Estimated by a model fitted to DFT

Compound  Space group  Case  Theory  Remark  Result
zinc selenide  -  migration of the Fe interstitial, charge state +2  surrogate r2SCAN  -  migration barrier 0.6 eV
gallium nitride  -  O incorporated on the N sublattice paired with Ti incorporated on the Ga sublattice  ML-predicted HSE06  -  E_b (neutral defects, isolated defects minus complex) 0.24 eV
quartz (silica)  P3221, #154  B incorporated on the Si sublattice paired with Sb incorporated on the Si sublattice  ML-HSE06  shallow levels aren't counted  (0/-2) charge transition level above the VBM 5.64 eV
diamond cubic Si  Fd-3m  Se on Si's site next to interstitial Mn  ML-estimated HSE06  -  E_b (Se(Si)^× + Mn(i)^• -> (Se(Si)-Mn(i))^•, isolated defects minus complex) 1.14 eV
sphalerite (zinc sulfide)  -  Mg incorporated on the Zn sublattice paired with an O interstitial defect  ML-estimated HSE06  shallow levels aren't counted  (0/-2) charge transition level above the VBM 1.94 eV
monoclinic hafnium oxide  -  As incorporated on the Hf sublattice paired with a Hf vacancy defect  estimated HSE06  -  E_b (neutral defects, isolated defects minus complex) 2.46 eV
monoclinic zirconia  P21/c, #14  Sc incorporated on the Zr sublattice paired with Sn incorporated on the Zr sublattice  surrogate HSE06  -  E_b (Sc(Zr)′ + Sn(Zr)′′ -> (Sc(Zr)-Sn(Zr))′′′, isolated defects minus complex) -0.22 eV
rutile germanium dioxide  P42/mnm, #136  Ge vacancy defect paired with a Li interstitial defect  estimated HSE06  shallow levels aren't counted  (0/-2) charge transition level below the CBM 2.47 eV
rutile tin dioxide  -  F incorporated on the O sublattice paired with a C interstitial defect  surrogate HSE06  -  E_b (F(O)^• + C(i)^× -> (F(O)-C(i))^•, isolated defects minus complex) 0.52 eV
boron nitride  F-43m, #216  La incorporated on the B sublattice paired with Nb incorporated on the B sublattice  surrogate HSE06  -  E_b (neutral defects, isolated defects minus complex) 0.78 eV
wurtzite AlN  P63mc  P on Al's site next to S on N's site  ML-estimated HSE06  shallow levels aren't counted  (+1/-1) charge transition level above the VBM 4.3 eV
bixbyite indium oxide  Ia-3, #206  B incorporated on the In sublattice paired with Zr incorporated on the In sublattice  ML-predicted HSE06  shallow levels aren't counted  (+2/+1) charge transition level above the VBM 0.42 eV
germanium  -  substitutional P paired with substitutional Zn  surrogate HSE06  -  E_b (P(Ge)^• + Zn(Ge)′′ -> (P(Ge)-Zn(Ge))′, isolated defects minus complex) 0.9 eV
zinc-blende GaAs  F-43m  Li on Ga's site next to Sr on Ga's site  ML-predicted HSE06  -  E_b (Li(Ga)′′ + Sr(Ga)′ -> (Li(Ga)-Sr(Ga))′′′, isolated defects minus complex) -0.44 eV
C  Fd-3m  Pd on C's site next to Re on C's site  surrogate HSE06  -  E_b (Fermi energy at the conduction band edge, isolated defects minus complex) 3.82 eV
zinc-blende InP  F-43m  Si on In's site next to interstitial Mn  surrogate HSE06  shallow levels aren't counted  (+1/0) charge transition level above the VBM 1.34 eV
A-lanthanum oxide  -  Te incorporated on the O sublattice paired with a N interstitial defect  ML-HSE06  -  E_b (neutral defects, isolated defects minus complex) 0.38 eV
rutile titanium dioxide  -  As incorporated on the O sublattice paired with F incorporated on the O sublattice  ML-predicted HSE06  -  E_b (As(O)^••••••• + F(O)^• -> (As(O)-F(O))^••••••••, isolated defects minus complex) -0.21 eV
4H-silicon carbide  -  S incorporated on the C sublattice paired with Se incorporated on the Si sublattice  surrogate HSE06  -  E_b (S(C)^•• + Se(Si)^× -> (S(C)-Se(Si))^••, isolated defects minus complex) 1.04 eV
zinc oxide  -  C incorporated on the O sublattice paired with Mn incorporated on the Zn sublattice  surrogate HSE06  -  E_b (C(O)^•• + Mn(Zn)^•• -> (C(O)-Mn(Zn))^••••, isolated defects minus complex) 0.53 eV
ordered ferroelectric Hf0.5Zr0.5O2  Pc, #7  migration of the Ag interstitial, charge state 0  ML-estimated r2SCAN  -  migration barrier 1.11 eV
beta-gallium oxide  -  Mo incorporated on the Ga sublattice paired with a Ga vacancy defect  ML-predicted HSE06  -  E_b (Mo(Ga)^•• + v(Ga)′ -> (Mo(Ga)-v(Ga))^•, isolated defects minus complex) 2.12 eV
corundum (alumina)  -  Ca incorporated on the Al sublattice paired with Te incorporated on the O sublattice  ML-HSE06  shallow levels aren't counted  (+3/+2) charge transition level above the VBM 1.34 eV
zincblende boron arsenide  F-43m, #216  migration of the H interstitial, charge state -1  ML-r2SCAN  -  migration barrier 1.12 eV
bixbyite yttrium oxide  Ia-3, #206  diffusion of the S(O)-v(O) complex, charge state +2  ML-predicted HSE06  -  migration barrier 1.84 eV